Estimates for ideal, clean interfaces

surrogate r²SCAN+rVV10 run on P63/mmc Co(0001) on P-6m2 WC(10-10) finished: work of separation = 4.95 J/m²
surrogate r²SCAN+rVV10 run on Fm-3m LaP(100) on Ibam SiSe2(010) finished: work of separation = 0.42 J/m²
surrogate r²SCAN+rVV10 run on platinum(100)/hexagonal lanthanum(0001) finished: work of separation = 4.83 J/m²
surrogate r²SCAN+rVV10 run on tungsten disilicide (110)/MgAg(111) finished: work of separation = 2.5 J/m²
surrogate r²SCAN+rVV10 run on Ba₃Nb₂O₈(011̄2)/Gd₃BiO₃(100) finished: work of separation = 1.21 J/m²
surrogate r²SCAN+rVV10 run on NdHg(110)/AuSn(101̄1) finished: work of separation = 1.92 J/m²
surrogate r²SCAN+rVV10 run on indium monoselenide (0001) (P6₃/mmc)/tin monosulfide (100) finished: work of separation = 0.28 J/m²
surrogate r²SCAN+rVV10 run on Fm-3m LaH2(111) on F-43m BeS(110) (remark: this method failed a lab check: work of separation) finished: work of separation = 1.05 J/m²
surrogate r²SCAN+rVV10 run on rhodium silicide (111)/silicon ditelluride (101̄0) finished: work of separation = 2.36 J/m²
surrogate r²SCAN+rVV10 run on Ti₂AlN(0001)/TaIr₃(111) finished: work of separation = 5.77 J/m²
surrogate r²SCAN+rVV10 run on PdCu₃(100)/lanthanum oxychloride (001) (remark: this method failed a lab check: work of separation) finished: work of separation = 0.52 J/m²
surrogate r²SCAN+rVV10 run on lithium fluoride (100)/silver molybdate (110) finished: work of separation = 0.44 J/m²
surrogate r²SCAN+rVV10 run on bismuth(0001)/RbYS₂(0001) (remark: this method failed a lab check: work of separation) finished: work of separation = 0.21 J/m²
surrogate r²SCAN+rVV10 run on tetrapalladium sulfide (100)/Nb₃Te(111) finished: work of separation = 4.23 J/m²
surrogate r²SCAN+rVV10 run on silver(111)/potassium bromate (112̄0) (remark: this method failed a lab check: work of separation) finished: work of separation = 0.63 J/m²
surrogate r²SCAN+rVV10 run on IrGe₄(0001)/vanadium pentoxide (001) (remark: this method failed a lab check: work of separation) finished: work of separation = 1.11 J/m²